# Learned estimates of DFT results for possibly hypothetical materials (not first-principles results)

Calculations on Fm-3m Co2FeAl(100) on Fm-3m SnTe(111) with ML-r2SCAN+rVV10 with HSE06 band edges (remark: this method failed a lab check) yield an n-type SBH of 0.07 eV. Calculations on Ru-doped Ni at 500 K with ML-r²SCAN yield a free energy of grain boundary segregation of -0.23 eV. With ML-HSE, we obtain for Zn_Mn in Mn2ZnSnSe4 [I-42m] (remark: further charges may be stable) a (+/0) CTL above the VBM of 0.05 eV. With ML-r2SCAN+rVV10 with HSE06 band edges, we obtain for Imma Ca3GeO(110) on P-3m1 Ge2As2Te5(0001) a valence-band offset (film minus the substrate) of 0.64 eV.